Approximate values: calculated results with some random noise added.

The approximate r2SCAN+rVV10 with HSE06 band edges value of the electron barrier from the lower sheet into the upper for PtSe2 on GaTe is -0.4 eV.
What does approximate r2SCAN give for the segregation energy (from the interior of Ge) of Cl_i at the Ge/Si0.25Ge0.75(001) heterointerface (0.79×10¹⁴ cm⁻²) (remark: another sort of site lies lower; the alloy is an ordered stand-in)? about -0.1 eV.
Density functional theory with approximate r2SCAN+rVV10 with HSE06 band edges puts the conduction offset (film less substrate) for P-3m1 SrMg2Bi2(0001) on Pnma SrHfO3(010) at -0.3 eV.
In approximate r2SCAN (Ansatz, on VASP's structure), the segregation energy from the bulk associated with Si-site P at the junction of amorphous Ti0.50Si0.50 with Si (sample no. 7, layer 1, site no. 3, local environment: 4 Ti, 2 Si) is -1.30 eV.
The metastable transition level above valence band (-1/-2) that approximate r2SCAN assigns to the Mg–In complex (Mg_Hf–In_Hf) in monoclinic hafnia is about 1.20 eV.
Our approximate r2SCAN estimate of the transition level above valence band (+1/0) for the vacancy–Si complex (V_N–Si_B) in cubic boron nitride is 1.5 eV.
The approximate r2SCAN prediction for the valence band offset (Si0.75Ge0.25 less Si) of the Si0.75Ge0.25-on-Si(001) heterojunction (remark: the alloy is an ordered stand-in) is -0.13 eV.
